Estimates for ideal, clean interfaces

Q: What does estimated r2SCAN+rVV10 give for L12 PaIr3 (100)/TiO2 (100) [P42/mnm] (remark: this method failed a lab check: work of separation)?
A: The ideal work of separation (W_sep) is 1.85 J/m2.

Task: estimate the estimated r2SCAN+rVV10 result for chalcopyrite-type CuPN2 (101)/orthorhombic GaO2H (100).
Answer: ideal work of separation (W_sep) 0.72 J/m2

Task: estimate the estimated r2SCAN+rVV10 result for hexagonal Dy (0001)/bcc Cs (110).
Answer: ideal work of separation (W_sep) 0.57 J/m2

Q: What does estimated r2SCAN+rVV10 give for Fd-3m ZnGa2O4(111) on P-3m1 MgBe2N2(0001)?
A: The ideal work of separation (W_sep) is 2.65 J/m2.

Q: What does estimated r2SCAN+rVV10 give for orthorhombic TiSi (110)/orthorhombic BaCeO3 (001) (remark: this method failed a lab check: work of separation)?
A: The ideal work of separation (W_sep) is 1.58 J/m2.

Q: What does estimated r2SCAN+rVV10 give for cubic CoGa (110)/hexagonal Ti (10-10)?
A: The ideal work of separation (W_sep) is 4.33 J/m2.

Q: What does estimated r2SCAN+rVV10 give for tetragonal ZrH2 (101)/tetragonal ZnSiAs2 (100) (remark: this method failed a lab check: work of separation)?
A: The ideal work of separation (W_sep) is 1.41 J/m2.

Task: estimate the estimated r2SCAN+rVV10 result for cubic BaTe (100)/cubic GaP (110).
Answer: ideal work of separation (W_sep) 0.38 J/m2

Task: estimate the estimated r2SCAN+rVV10 result for F-43m SiC(100) on Pm-3m Na3OCl(110).
Answer: ideal work of separation (W_sep) 0.6 J/m2

Q: What does estimated r2SCAN+rVV10 give for cubic Fe (110)/cubic TiPtGe (110) (remark: this method failed a lab check: work of separation)?
A: The ideal work of separation (W_sep) is 4.17 J/m2.

Task: estimate the estimated r2SCAN+rVV10 result for F-43m LiAlSi(110) on I-42d ZnSnAs2(101).
Answer: ideal work of separation (W_sep) 1.05 J/m2

Q: What does estimated r2SCAN+rVV10 give for the interface between Ru (0001) and MgWO4 (−111) (remark: this method failed a lab check: a work of adhesion's change between two substrates)?
A: The separation work is 1.28 J/m2.

Task: estimate the estimated r2SCAN+rVV10 result for tetragonal TiAl3 (001)/CsCl-type TiRe (100).
Answer: ideal work of separation (W_sep) 5.1 J/m2

Task: estimate the estimated r2SCAN+rVV10 result for A15 W (111)/trigonal SrZn2P2 (0001) (remark: this method failed a lab check: work of separation).
Answer: ideal work of separation (W_sep) 3.38 J/m2

Q: What does estimated r2SCAN+rVV10 give for tetragonal Ti5Si4 (101)/tetragonal MnF2 (110) (remark: this method failed a lab check: work of separation)?
A: The ideal work of separation (W_sep) is 1.63 J/m2.

Task: estimate the estimated r2SCAN+rVV10 result for orthorhombic YSi (001)/CsCl-type VTc (110).
Answer: ideal work of separation (W_sep) 3.17 J/m2